Surrogate-model predictions

| crystal | functional | remark | work of separation [J/m²] |
|---|---|---|---|
| Pt₂Si(100)/BaSnF₆(011̄2) interface | surrogate r2SCAN+rVV10 | this method failed a lab check: work of separation | 0.52 |
| interface between RuAl(110) and YB-terminated YB₂(112̄1) | surrogate r2SCAN+rVV10 | this method has passed no lab check, and failed one on pairs that react | 3.85 |
| Nb₅N₆(101̄0)/TaN(101̄0) [P6̄2m] interface | surrogate r2SCAN+rVV10 | - | 3.81 |
| Cu₃Au(111)/ZrNi₃(0001) interface | surrogate r2SCAN+rVV10 | - | 3.87 |
| HfRu(110)/Ti₂InN(0001) interface | surrogate r2SCAN+rVV10 | - | 4.85 |
| TbHg(110)/LuTaO₄(010) interface | surrogate r2SCAN+rVV10 | this method failed a lab check: work of separation | 1.17 |
| Au(100)/hexagonal C(0001) interface | surrogate r2SCAN+rVV10 | - | 0.49 |
| Ba₃SnO(110)/SrCN₂(011̄2) interface | surrogate r2SCAN+rVV10 | this method failed a lab check: work of separation | 0.65 |